niobium carbide (100) [Fm-3m] on germanium(110) [Fd-3m]
functional: ML-r²SCAN+rVV10
shortest distance across: 2.21 Å

ScPt(111) [Pm-3m] on calcium hydride (011) [Pnma]
functional: ML-r²SCAN+rVV10
shortest distance across: 1.84 Å

P63/mmc Tb(10-10) on R-3m Sb(0001)
functional: ML-r²SCAN+rVV10
shortest distance across: 2.91 Å

Fm-3m Pt(100) on P21/m Ir4Si5(001)
functional: ML-r²SCAN+rVV10
shortest distance across: 2.29 Å

yttrium monosilicide (111) [Cmcm] on magnesium heptaboride (010) [Imma]
functional: ML-r²SCAN+rVV10
shortest distance across: 2.13 Å

sodium oxide (111) [Fm-3m] on tin dioxide (100) [P42/mnm]
functional: ML-r²SCAN+rVV10
shortest distance across: 2.37 Å

ruthenium diarsenide (101) [Pnnm] on lithium fluoride (100) [Fm-3m]
functional: ML-r²SCAN+rVV10
shortest distance across: 2.84 Å

boron arsenide (111)B [F-43m] on zinc oxide (0001)B [P63mc], lattice match 2
functional: ML-r²SCAN+rVV10
shortest distance across: 1.43 Å

Cr5B3(001) [I4/mcm] on magnesium tantalate (100) [P42/mnm]
functional: ML-r²SCAN+rVV10
shortest distance across: 1.90 Å

Ibam Ti6Ge5(010) on I4/mcm Co2B(101)
functional: ML-r²SCAN+rVV10
shortest distance across: 2.18 Å

tin(110) [I41/amd] on Mg3Nb6O11(10-10) [P-3m1], lattice match 2
functional: ML-r²SCAN+rVV10
shortest distance across: 2.32 Å

Ga2AsP(001) [P-4m2] [zincblende (100)] on MgAl2Se4(0001) [R-3m]
functional: ML-r²SCAN+rVV10
shortest distance across: 3.04 Å

Fm-3m Cu(100) on P4/mmm NbRu(111), fit 2
functional: ML-r²SCAN+rVV10
shortest distance across: 2.46 Å

titanium carbide (100) [Fm-3m] on lanthanum oxytelluride (101) [I4/mmm]
functional: ML-r²SCAN+rVV10
shortest distance across: 2.64 Å

tin monosulfide (100) [Pnma] on silicon(110) [Fd-3m]
functional: ML-r²SCAN+rVV10
shortest distance across: 2.21 Å

copper niobium selenide (110) [P-43m] on Gd3NbO7(010) [Cmcm]
functional: ML-r²SCAN+rVV10
shortest distance across: 1.86 Å

vanadium phosphide (10-10) [P63/mmc] on silicon diselenide (100) [Ibam]
functional: ML-r²SCAN+rVV10
shortest distance across: 2.95 Å

Fm-3m Cu(111) on C2/c SrGa4O7(100)
functional: ML-r²SCAN+rVV10
shortest distance across: 1.99 Å

P41212 Ti5Si4(101) on P63/mmc BN(0001)
functional: ML-r²SCAN+rVV10
shortest distance across: 2.60 Å

NaErS2(0001) [R-3m] on YCuS2(001) [Pnma]
functional: ML-r²SCAN+rVV10
shortest distance across: 2.60 Å

ZrNi3(10-10) [P63/mmc] on zinc silicate (21-31) [R-3]
functional: ML-r²SCAN+rVV10
shortest distance across: 2.01 Å

F-43m GaAs(110) on F-43m ZnTe(100), fit 2
functional: ML-r²SCAN+rVV10
shortest distance across: 2.42 Å

tantalum phosphide (001) [I41md] on LaNi2(110) [Fd-3m]
functional: ML-r²SCAN+rVV10
shortest distance across: 2.33 Å

tin telluride (100) [Fm-3m] on gallium oxide (01-12) [R-3c], lattice match 2
functional: ML-r²SCAN+rVV10
shortest distance across: 2.17 Å

sodium selenide (111) [Fm-3m] on aluminum niobate (110) [C2/m]
functional: ML-r²SCAN+rVV10
shortest distance across: 2.25 Å

scandium trialuminide (100) [Pm-3m] on SmRh(100) [Pm-3m]
functional: ML-r²SCAN+rVV10
shortest distance across: 2.40 Å

rubidium hydride (100) [Fm-3m] on lanthanum yttrium oxide (100) [Pnma]
functional: ML-r²SCAN+rVV10
shortest distance across: 2.49 Å

CsCuO(100) [Cmcm] on gallium arsenide (110) [F-43m]
functional: ML-r²SCAN+rVV10
shortest distance across: 2.87 Å

TiAlN2(001) [P4/mmm] [rock salt (100)] on BaMoO3(100) [Pm-3m]
functional: ML-r²SCAN+rVV10
shortest distance across: 1.92 Å

molybdenum(110) [Im-3m] on sodium chloride (100) [Fm-3m]
functional: ML-r²SCAN+rVV10
shortest distance across: 2.79 Å

P63/mmc Cd(10-11) on Cmcm MgTi2O5(001)
functional: ML-r²SCAN+rVV10
shortest distance across: 2.32 Å

Fm-3m Co2FeGa(111) on P63/mmc Ru(0001)
functional: ML-r²SCAN+rVV10
shortest distance across: 2.39 Å